# Neural-network predictions for materials that may not exist (not first-principles results)

When tetragonal LaPd9Ge2 in P4/mmm is calculated with ML-r²SCAN, the reflectance (650 nm) is 58.8 %.
We ran ML-r²SCAN on orthorhombic Hf2La3Ti3 in Immm and found that its reflectance (650 nm) is 62.4 %.
When tetragonal WRhAl4Ge2 in P4/mmm is calculated with ML-r²SCAN, the reflectance (650 nm) is 50.2 %.
We ran ML-r²SCAN on rhombohedral ZrTaInB2 in R3m and found that its reflectance (650 nm) is 50.1 %.
When rhombohedral Ca2OGe in R3m is calculated with ML-r2SCAN+rVV10, the reflectance (650 nm) is 39.6 %.
We ran ML-r²SCAN on tetragonal RhNi6Ge in P4/mmm and found that its reflectance (650 nm) is 68.8 %.
When orthorhombic Fe5AuGa6 in Immm is calculated with ML-r²SCAN, the reflectance (650 nm) is 54.1 %.
When Pt4CuGa2 in Ibam is calculated with ML-r²SCAN, the reflectance (650 nm) is 58.3 %.
We ran ML-r2SCAN+rVV10 on In3Hg4Te3Se3 in Cm and found that its reflectance (650 nm) is 32.3 %.
When cubic Ti7CrN8 in Fm-3m is calculated with ML-r²SCAN, the reflectance (650 nm) is 71.1 %.
When tetragonal RhCuAuIn in I-4m2 is calculated with ML-r²SCAN, the reflectance (650 nm) is 56.7 %.
We ran ML-r²SCAN on Ca3Pd8 in Immm and found that its reflectance (650 nm) is 55.3 %.